Within ML-DFT (r2SCAN), Pd and In on each other's sites in InSnPd (space group P-4) (charge: 0) is found to have an E_f (close antisite pair) of 1.63 eV.